crystal	symmetry	case	functional	remark	result
PaTi₁₈Ga₄Cu₃Ru₂	P4/mmm	-	ML-r2SCAN	-	predicted Eg 0.00 eV
CaMg2 on ZnSe(001)	-	-	ML-r2SCAN	-	interfacial energy -2.11 J m⁻²
amorphous Si51Al37Y12 oxide	-	-	an ML model of a learned potential	-	ρ 2.77 g/cm3
Al(111) on LaPO4(010) (monazite structure)	-	-	ML-r²SCAN+rVV10	this method failed a lab check	ideal work of separation (W_sep) 0.50 J m⁻²
Fe₂TaAl	Fm3̄m	niobium on the tantalum site	ML-r²SCAN with HSE06 band edges	further charges may be stable	ε(0/−1) − Ev 1.01 eV
non-crystalline In₂₆.₂Ba₇.₆Zr₆.₄O₅₉.₈	-	-	ML-r²SCAN+rVV10	a learned potential made the glass	energy of formation -2.35 eV/atom
Sr₃Ga(BO₃)₃	R3̄	-	ML-r2SCAN	-	hole effective mass 13.8 m_e
InSeAt	P2₁/c	-	ML-HSE06	without LO-TO splitting	highest-frequency Γ mode without LO–TO splitting 222 1/cm